ML estimates for materials that may not exist (not simulated directly).

Calculations on SbF3 [P63] with ML-r2SCAN+rVV10 yield a mean atomic volume of 16.1 Å^3/atom.

Calculations on Sc5MgN4 [P-6m2] with ML-r²SCAN yield a mean atomic volume of 13.9 Å^3/atom.

Calculations on ZnCo3 [Pmmn] with ML-r²SCAN yield a mean atomic volume of 11.3 Å^3/atom.

With ML-r²SCAN, we obtain for Mg4CaGe3 [Pmm2] a mean atomic volume of 21.5 Å^3/atom.